Machine-learning estimates, not calculations

{"formula": "orthorhombic Ir2Si(001) on hexagonal NbN(10-12)", "xc": "ML-predicted r2SCAN+rVV10", "work of separation W_sep [J m-2]": 4.7}
{"formula": "rhombohedral Ge4As2Te7(0001) on rhombohedral LaAlO3(0001)", "xc": "ML-predicted r2SCAN+rVV10", "work of separation W_sep [J m-2]": 0.31}
{"formula": "I4/m Ba2CaWO6(001) on I41/amd Mg2NF(001)", "xc": "ML-predicted r2SCAN+rVV10", "work of separation W_sep [J m-2]": 2.21}
{"formula": "cubic TiC(100) on cubic YNiSb(110)", "xc": "ML-predicted r2SCAN+rVV10", "remark": "this method failed a lab check: work of separation", "work of separation W_sep [J m-2]": 1.93}